{"compound": "Ta3Al on amorphous SiO2", "method": "ML-r2SCAN meta-GGA", "remark": "a learned potential made the glass; this method failed a lab check", "gate electrode EWF [eV]": 4.01}
{"compound": "crystalline RuC/amorphous HfO2 interface", "method": "ML-r2SCAN meta-GGA", "remark": "a learned potential made the glass; this method failed a lab check", "gate electrode EWF [eV]": 4.38}
{"compound": "largely disordered Al3Pb/amorphous Al2O3 interface, with 7 interfacial O atoms per nm²", "method": "ML-r2SCAN meta-GGA", "remark": "a learned potential made the glass; this method failed a lab check", "gate electrode EWF [eV]": 3.66}
{"compound": "Be3Bi/amorphous HfO2 interface", "method": "ML-r2SCAN meta-GGA", "remark": "a learned potential made the glass; this method failed a lab check", "gate electrode EWF [eV]": 3.50}
{"compound": "VY/amorphous Al2O3 interface", "method": "ML-r2SCAN meta-GGA", "remark": "a learned potential made the glass; this method failed a lab check", "gate electrode EWF [eV]": 3.35}
{"compound": "RuRh on amorphous ZrO2", "method": "ML-r2SCAN meta-GGA", "remark": "a learned potential made the glass; this method failed a lab check", "gate electrode EWF [eV]": 4.61}
{"compound": "Pd3Nb/amorphous SiO2 interface", "method": "ML-r2SCAN meta-GGA", "remark": "a learned potential made the glass; this method failed a lab check", "gate electrode EWF [eV]": 4.43}
{"compound": "Zn3Mo/amorphous SiO2 interface", "method": "ML-r2SCAN meta-GGA", "remark": "a learned potential made the glass; this method failed a lab check", "gate electrode EWF [eV]": 3.98}
{"compound": "crystalline Ta3AlN4 on amorphous ZrO2", "method": "ML-r2SCAN meta-GGA", "remark": "a learned potential made the glass; this method failed a lab check", "gate electrode EWF [eV]": 3.93}
{"compound": "CrMo/amorphous HfSiO4 interface", "method": "ML-r2SCAN meta-GGA", "remark": "a learned potential made the glass; this method failed a lab check", "gate electrode EWF [eV]": 4.14}
{"compound": "Pb3Zr on amorphous Al2O3 with 4.5 O/nm² between them", "method": "ML-r2SCAN meta-GGA", "remark": "a learned potential made the glass; this method failed a lab check", "gate electrode EWF [eV]": 4.48}
{"compound": "Pb3Ta/amorphous Al2O3 interface, with 2 interfacial O atoms per nm²", "method": "ML-r2SCAN meta-GGA", "remark": "a learned potential made the glass; this method failed a lab check", "gate electrode EWF [eV]": 4.34}